Surrogate-model predictions

[estimated HSE06] ferroelectric orthorhombic HfO2, interstitial iron beside the oxygen vacancy (remark: shallow levels aren't counted): transition level below conduction band (+2/+1) = 2.18 eV